# Learned estimates of DFT results for materials that may not exist (not first-principles results)

ordered ZnSe0.5S0.5 (P3m1), Al on the Zn site by ML-r2SCAN with HSE06 band edges (remark: further charges may be stable) -> donor level (1+/0) above Ev 2.62 eV
AgRb2PS4 (Fddd), (103) surface by ML-DFT-r2SCAN -> surface formation energy 0.19 J/m2
ZnAg2GeS4 (I-4), Fe on the Zn site, Δμ at the growth limit of lowest defect ΔHf by ML-r2SCAN with HSE06 band edges (remark: further charges may be stable) -> formation energy (EF = Eg/2) 0.05 eV
Ni8NbTi6Zr7N7 (R3m), neutral Zr vacancy, Zr-rich growth conditions by ML-DFT-r2SCAN -> formation energy 2.94 eV
Co in Rh at 850 K by ML-DFT-r2SCAN -> grain-boundary segregation free energy ΔG_seg -0.18 eV
Ni2Al2Ta2La2GeO15 (I4mm), (110) surface by ML-DFT-r2SCAN -> OH adsorption energy (r2SCAN) -0.13 eV
Co2ZnN2 (C2/m) by ML-DFT-r2SCAN -> predicted bandgap 0.00 eV
Y4GaTe3 (I-43m) by ML-DFT-r2SCAN -> shear modulus G 36.1 GPa
bilayer TcS3F by ML-r2SCAN+rVV10 (remark: this method failed a lab check) -> ideal work of separation 0.285 J/m2
LaScO3/Ba0.5Sr0.5TiO3 heterojunction, strained to BiSc0.25Lu0.75O3 (001) by an ML model of a dielectric-dependent hybrid with spin–orbit coupling (remark: this method failed a lab check) -> valence-band edge of LaScO3 above that of Ba0.5Sr0.5TiO3 -0.39 eV
Fm-3m Rh(111)/R-3m B6O(0001) by ML-r2SCAN+rVV10 (remark: this method failed a lab check) -> work of separation W_sep 4.55 J/m2
amorphous lanthanum tellurium hafnium oxide (Te/(La+Te+Hf) = 0.35, Hf/(La+Te+Hf) = 0.23) by ML-r2SCAN with HSE06's shift (remark: a learned potential made the glass; this method failed a lab check) -> predicted Tauc gap energy ET 3.91 eV
amorphous sodium germanium titanium oxide (Ge/(Na+Ge+Ti) = 0.41, Ti/(Na+Ge+Ti) = 0.09) by ML-r2SCAN+rVV10 (remark: a learned potential made the glass) -> density ρ 3.57 g/cm^3
Y4Si2O7Se3 (I41/amd), Se vacancy by ML-r2SCAN with HSE06 band edges (remark: further charges may be stable) -> donor level (1+/0) above Ev 2.95 eV
HHg3F9 (P6/mmm) by ML-DFT-r2SCAN -> plasma frequency ωp 2.67 eV
P63/mcm Zr5Al3C(0001)/Cmcm CaPtO3(011) stack by ML-r2SCAN+rVV10 with HSE06 band edges (remark: this method failed a lab check) -> electron Schottky barrier 1.48 eV
CrNa2RbO4 (P21/m), neutral Rb vacancy, Rb-rich growth conditions by ML-DFT-r2SCAN -> formation energy 2.15 eV
Ga2CdO4 (Fd-3m) by ML-DFT-r2SCAN -> r2SCAN electronic dielectric constant 4.08
AgTaO3/Y0.5Bi0.5Al0.25Sc0.75O3 on Sr0.5Pb0.5Hf0.25Ti0.75O3(001) by an ML model of a dielectric-dependent hybrid with spin–orbit coupling (remark: this method failed a lab check) -> conduction-band edge of Y0.5Bi0.5Al0.25Sc0.75O3 above that of AgTaO3 1.19 eV
AuCd2GaTe4 (Pnma) by ML-r2SCAN and r2SCAN+rVV10 -> ε(0) 14.0
Al4ZnP4Se (R3m), antisite P on the Se sublattice, Δμ at the growth limit of lowest defect ΔHf by ML-r2SCAN with HSE06 band edges (remark: further charges may be stable) -> formation energy (EF = Eg/2) 0.29 eV
Nb3BSe3 (P21/m) by ML-DFT-HSE06 -> predicted bandgap 0.00 eV
GaAgO2 (I-42d), Ag_Ga + Ga_Ag antisite pair, charge: 0 by ML-r2SCAN+rVV10 -> close anti-site pair energy 2.54 eV
FeCuY2O5 (P31m), Fe_Y + Y_Fe antisite pair, charge: 0 by ML-DFT-r2SCAN -> close anti-site pair energy 1.80 eV
Sc6IrO12 (R-3), Ir and Sc on each other's sites, charge: 0 by ML-DFT-r2SCAN -> close anti-site pair energy 1.58 eV
monolayer Sb2Te3/Sn(100) by ML-r2SCAN+rVV10 with HSE06 band edges (remark: this method failed a lab check) -> electron Schottky barrier -0.14 eV
ZrRu2 on Ge(001) by ML-DFT-r2SCAN -> γ_int 0.33 J/m2
amorphous strontium tantalum silicon oxide (Ta/(Sr+Ta+Si) = 0.37, Si/(Sr+Ta+Si) = 0.16) by ML-r2SCAN+rVV10 (remark: a learned potential made the glass) -> density ρ 5.67 g/cm^3
Mo3Re2Mn3Ta12 (Pm) by ML-DFT-r2SCAN -> shear modulus G 103 GPa
Ag(111)/SnO2(110) interface by ML-r2SCAN+rVV10 with HSE06 band edges -> electron Schottky barrier -0.28 eV
Ga7Co3O13Cl (F-43c), (311) surface by ML-DFT-r2SCAN -> surface formation energy 1.30 J/m2
Pd4YB4 (P42/n) by ML-DFT-r2SCAN -> ΔHf -0.41 eV per atom